Surrogate-model predictions

| crystal | space group | system | method | remark | result |
|---|---|---|---|---|---|
| bulk 2H-MoS2 | - | Na on Mo's site next to interstitial Ni | ML-estimated HSE06 | - | complex binding energy with E_F at mid-gap 1.55 eV |
| cuprite (Cu2O) | - | nearest-neighbor pair of interstitial carbon and a germanium atom occupying a copper site | surrogate HSE06 | - | binding energy (positive if they attract) (Ge_Cu(0) + C_i(-1) → Ge_Cu–C_i(-1)) 1.59 eV |
| α-SnO | P4/nmm | La in place of one Sn atom next to Sr replacing a Sn atom | estimated HSE06 | - | binding energy (positive if they attract) (Fermi level at the valence band's top) 0.05 eV |
| GaSb | F-43m | vanadium migration by the interstitial mechanism, zinc-blende, charge 0 | ML-estimated r²SCAN | - | migration barrier 0.93 eV |
| 4H-SiC | - | P substituting for C in the first coordination shell of interstitial Li | ML-HSE06 | shallow levels aren't counted | transition level above valence band (+2/0) 2.51 eV |
| diamond (C) | - | O at an interstitial site directly beside interstitial C | surrogate HSE06 | - | binding energy of the pair in charge state +1 3.58 eV |
| AlAs | F-43m | He_i with charge 0, zinc-blende | ML-predicted r2SCAN | - | activation energy for migration 0.85 eV |
| HfZrO4 | Pc | Ca_Hf-Y_Zr complex, an ordered alloy | ML-predicted HSE06 | - | binding energy (positive if they attract) (Ca_Hf(-2) + Y_Zr(-1) → Ca_Hf–Y_Zr(-3)) -0.28 eV |